Provenance: each value below was estimated by a machine-learned model emulating the named method, and none was calculated or measured. Some random noise has been added.

The ML-r2SCAN prediction for the segregation energy (dopant energy at the best interface site minus that inside the semiconductor) of Sb occupying one Si site at the interface of Si(001) with an overlayer of amorphous Ta0.7La0.3O2.2 (remark: an idealized interface; a learned potential made the glass) is about -0.5 eV.
Going by ML-r2SCAN, the segregation energy (final minus initial energy as the dopant leaves the semiconductor interior for the best interface site) for an interface between ZrSi2 and Ge(001) containing a single Ru interstitial (remark: an idealized interface) should be about -2.4 eV.
The ML-r2SCAN interface segregation energy (referenced to the dopant inside the semiconductor, negative if the best interface site attracts it) for a single Mo interstitial at the SiGe(110) face beneath a layer of PtSi (MnP type) (remark: an idealized interface) is about -1.76 eV.
The ML-r2SCAN interfacial segregation energy (energy at the preferred interface site, taking the semiconductor interior as zero) for the Ti2Ga3 (relaxed from COD 1522704)/Si(001) interface with the Mn_i defect (remark: an idealized interface) is -2.25 eV.
The solute segregation energy (energy with the dopant at its preferred interface site less that with it in the semiconductor) obtained with ML-r2SCAN for Nb3Ga on Ge(110) with a substitutional As atom at the interface (remark: an idealized interface) is -1.2 eV.
Property: segregation energy (energy change on moving the dopant from inside the semiconductor to its most stable interface site); system: an extra Fe atom between lattice sites at the interface that Si(001) forms with amorphous TaYO4 (remark: an idealized interface; a learned potential made the glass); ML-r2SCAN value: about -0.4 eV.
Here the segregation energy (best interface site versus semiconductor bulk, negative values favour pile-up) for interstitial Zn where TiPt3 meets Si(110) (remark: an idealized interface) is given by ML-r2SCAN as -2.5 eV.
Property: segregation energy (minimum dopant energy over interface sites minus its energy within the semiconductor); system: the Co interstitial at the junction of TiSi and SiGe(110) (remark: an idealized interface); ML-r2SCAN value: about -3.2 eV.
